Learned estimates of DFT results for materials that may not exist (not first-principles results).

ZnIn2O4 (Fd-3m) by ML-r2SCAN → estimated least direct gap slope with log volume -4.50 eV
Y4Ti2In4Ir3Ru (Imma) by ML-r2SCAN → mean field temperature 61 K